Estimates, from a fitted model

For each compound: ML-estimated elastic constant C11 [GPa]; ML-estimated thermal conductivity [W/(m K)]; ML-estimated highest phonon frequency [meV]; ML-estimated heat of formation [eV/atom]
Mo₃Sb₃.₀₇Te₃.₉₃ is 139, 3.60, 35, -0.23
Rb₂SrCd₂Au₂F₁₄ is 67, 0.89, 70, -2.31
In₀.₇Ga₀.₃P is 110, 15.7, 44, -0.40
CeMg12Rh4 is 102, 18.9, 41, -0.34
F₂ is 6.3, 2.33, 140, -0.22
Sr3BeSi2 is 85, 2.35, 54, -0.40
Ne0.99N0.01 is 2.56, 3.86, 160, -1.52
TiW₂O₈ is 151, 3.70, 130, -2.46
DyAl2Ni2C is 227, 21.4, 75, -0.60
Li12CaZn3O10 is 161, 4.04, 84, -2.12
CoTe₃ is 142, 4.66, 31, -0.20
VGe₂ is 260, 10.2, 36, -0.17
Nb0.09V0.91 is 237, 18.3, 38, -0.06
Sr9Bi2Te9Se3 is 67, 0.60, 20, -1.56
Os₃Tl is 364, 12.2, 26, 0.53
K2Ba6CRu3O15 is 109, 1.37, 140, -2.30
Sr0.0121Ca0.0689Mg0.069Al1.9Fe2.925Si3O12 is 303, 4.32, 130, -2.76
Pt5.8Ir0.2 is 343, 51, 24, 0.05
W₀.₀₅As₀.₉₅ is 122, 3.28, 35, -0.01
Ta0.3W0.7 is 437, 98, 28, -0.08
V₃As₇ is 247, 4.69, 42, -0.37
Co4LaSb12 is 183, 3.67, 31, -0.28
TbSn6Ru4 (I-42m) is 207, 3.32, 34, -0.36
HfRh₀.₂₂₇₅Ir₀.₆₈₂₅ is 278, 22.5, 24, -0.98
Ir₀.₆₅₁Ni₀.₂₇₉Te₂ is 144, 8.7, 26, -0.29
Ni₅₄Co₂₃Ge₂₃ (Fm3̄m, no. 225) is 237, 16.3, 35, -0.25
LiGa₄AgSO₁₀ is 142, 2.18, 140, -1.93
Pr₃CoSb₂O₉ is 185, 1.43, 87, -2.64
Co₂Cu₅P₅ is 221, 20.3, 52, -0.27
Cu₂FeAl is 152, 41.0, 38, -0.13
Ca(HS)2 is 48.0, 7.1, 360, -1.09
O₃N (P6₃22, no. 182) is 22.8, 3.66, 230, -0.02